Predictions of a model fitted to DFT for real and hypothetical materials (not simulated directly).

1. BaNi2In in R3m: ML-r2SCAN plasma frequency ωp 3.90 eV
2. amorphous SiO2/HfO2 with an oxide layer of 75% Pr and 25% Sr: ML-r2SCAN (remark: a learned potential made the glass; this method failed a lab check; the HfO2 is largely crystalline) threshold voltage shift ΔVth -0.798 V